Learned estimates of DFT results for materials that may not exist

When the zinc indium fluoride Zn3In2F8 (C2/m, #12) is calculated with ML-r2SCAN+rVV10, the longitudinal sound speed is 2.7 km/s.